ML estimates (not simulated directly)

According to ML-r2SCAN+rVV10, the (01-18) surface plane of erbium oxyselenide (Er2O2Se) [#166] (from the bulk band edges) (remark: 4f levels left out) has an ionization energy of 5.04 eV.
According to ML-r2SCAN+rVV10, the Ba2CdTe3(101) surface [#62] (from the bulk band edges) has an ionization energy of 4.54 eV.
At the ML-DFT (r2SCAN) level, the ordered Hg0.5Cd0.5S(010) surface [#8] (from the bulk band edges) shows an ionization energy of 5.99 eV.
At the ML-hybrid DFT (HSE06) level, the CoInSbS3(10-2) surface [#11] (from the bulk band edges) shows an ionization energy of 5.17 eV.
At the ML-hybrid DFT (HSE06) level, the ordered Si0.25Sn0.75O2(010) surface [#71] (from the bulk band edges) shows an ionization energy of 8.97 eV.
At the ML-r2SCAN+U level, the Pr2CuFeO6(30-2) surface [#14] (from the bulk band edges) (remark: 4f levels left out) shows an ionization energy of 5.81 eV.
According to ML-hybrid DFT (HSE06), the Be3CdTe4(100) surface [#215] (from the bulk band edges) has an ionization energy of 5.46 eV.
At the ML-hybrid DFT (HSE06) level, the C17H18ClNO(013) surface [#2] (from the bulk band edges) shows an ionization energy of 5.92 eV.
At the ML-hybrid DFT (HSE06) level, the (001) surface of Rb4La4Ag2Te3C2O10 [Pmmn] (from the bulk band edges) shows an ionization energy of 2.65 eV.
At the ML-hybrid DFT (HSE06) level, the (010) surface of Cs2Li3AlO4 [Ibam] (from the bulk band edges) shows an ionization energy of 3.07 eV.
At the ML-r2SCAN+rVV10 level, the MgCr5S8(2-11) surface [#2] (from the bulk band edges) shows an ionization energy of 5.43 eV.
At the ML-DFT (r2SCAN) level, the (100) surface plane of sodium bromide (NaBr) [#225] (from the bulk band edges) shows an ionization energy of 6.62 eV.
According to ML-hybrid DFT (HSE06), the Lu3CuO5(110) surface [#6] (from the bulk band edges) has an ionization energy of 5.20 eV.
According to ML-DFT (r2SCAN), the (211) surface of Y2ScBe2AgO7 [I-42m] (from the bulk band edges) has an ionization energy of 4.91 eV.
According to ML-hybrid DFT (HSE06), the BaGeO2(210) surface [#62] (from the bulk band edges) has an ionization energy of 4.64 eV.
According to ML-DFT (r2SCAN), the ordered Hf0.5Ti0.5O2(11-1) surface [#13] (from the bulk band edges) has an ionization energy of 7.62 eV.
According to ML-hybrid DFT (HSE06), the spinel zinc rhodium oxide(110) surface (from the bulk band edges) has an ionization energy of 6.14 eV.
At the ML-hybrid DFT (HSE06) level, the ZnPbN2O8(13-1) surface [#8] (from the bulk band edges) shows an ionization energy of 8.89 eV.
At the ML-hybrid DFT (HSE06) level, the SnSeO3(011) surface [#62] (from the bulk band edges) shows an ionization energy of 6.01 eV.
According to ML-hybrid DFT (HSE06), the (10-10) surface of Tl3VO4 [P63] (from the bulk band edges) has an ionization energy of 5.87 eV.
At the ML-r2SCAN+rVV10 level, the Ca(NO3)2·2H2O(010) surface [#14] (from the bulk band edges) shows an ionization energy of 7.82 eV.
At the ML-r2SCAN+rVV10 level, the Cs4Na2ScSb3(11-20) surface [#167] (from the bulk band edges) shows an ionization energy of 2.15 eV.
According to ML-r2SCAN+U, the (0001) surface of MgAs2O6 [P-31m] (from the bulk band edges) has an ionization energy of 6.79 eV.
At the ML-r2SCAN+rVV10 level, the ScGa3S6(001) surface [#11] (from the bulk band edges) shows an ionization energy of 6.39 eV.
At the ML-DFT (r2SCAN) level, the (112) surface of Sr7SiN6 [Pbcn] (from the bulk band edges) shows an ionization energy of 1.88 eV.
At the ML-DFT (r2SCAN) level, the LaMo2O7F(010) surface [#13] (from the bulk band edges) shows an ionization energy of 8.40 eV.
At the ML-DFT (r2SCAN) level, the (102) surface of Sr2MnOS3 [P21] (from the bulk band edges) shows an ionization energy of 4.97 eV.
According to ML-hybrid DFT (HSE06), the CdBe7Te8(100) surface [#216] (from the bulk band edges) has an ionization energy of 5.32 eV.
According to ML-DFT (r2SCAN), the KLuSiS4(100) surface [#4] (from the bulk band edges) has an ionization energy of 4.90 eV.
According to ML-DFT (r2SCAN), the (10-14) surface plane of scandium borate (ScBO3) [#167] (from the bulk band edges) has an ionization energy of 7.58 eV.
At the ML-hybrid DFT (HSE06) level, the HgBeSe2(010) surface [#8] (from the bulk band edges) shows an ionization energy of 5.89 eV.
According to ML-r2SCAN+rVV10, the Ba2Tl3Ge2Se8(001) surface [#14] (from the bulk band edges) has an ionization energy of 5.02 eV.